Estimated by a model fitted to DFT

Formula & Method & Remark & Work of separation [J/m²] \\
\hline
CuInSe$_2$(110)/Sr$_2$Nb$_2$O$_7$(010) & surrogate r²SCAN+rVV10 & - & 0.7 \\
P63/mmc Cr2AlC(0001) on P63/mmc BN(0001) & surrogate r²SCAN+rVV10 & this method failed a lab check: work of separation & 1 \\
ScPO$_4$(110)/RuGa$_2$(010) & surrogate r²SCAN+rVV10 & - & 0.5 \\
CaGa$_4$O$_7$(100)/PbTe(100) & surrogate r²SCAN+rVV10 & - & 1 \\
Hf(0001)/MgPSe$_3$(0001) & surrogate r²SCAN+rVV10 & this method failed a lab check: work of separation & 3.4 \\
Ni(110)/Mo$_2$C(010) & surrogate r²SCAN+rVV10 & - & 4.2 \\
NbP(001)/Mg$_2$V$_2$O$_7$(001) & surrogate r²SCAN+rVV10 & this method failed a lab check: work of separation & 2.5 \\
CrSb(10$\bar{1}$0)/TbTe(100) & surrogate r²SCAN+rVV10 & - & 1 \\
ScTaO$_4$(110)/GdGaO$_3$(100) & surrogate r²SCAN+rVV10 & - & 2.1 \\
La$_2$GeI$_2$(0001)/BaO(100) & surrogate r²SCAN+rVV10 & - & 0.3 \\
TlAgTe(001)/SrAu$_2$O$_4$(110) & surrogate r²SCAN+rVV10 & - & 1.5 \\
In(101)/AlInAs$_2$(100) [zincblende (110)] & surrogate r²SCAN+rVV10 & this method failed a lab check: work of separation & 0.8 \\
CuZn(110) on Y2O3(110) (bixbyite structure) & surrogate r²SCAN+rVV10 & this method failed a lab check: a work of adhesion's change between two substrates & 1.1 \\
MgO$_2$H$_2$(0001)/RbI(100) & surrogate r²SCAN+rVV10 & - & 0.3 \\
V$_3$Ge(100)/SrHg(110) & surrogate r²SCAN+rVV10 & - & 1.9 \\
P63/mmc Tc(0001) on Pm-3m LaPb3(111) & surrogate r²SCAN+rVV10 & - & 2.5 \\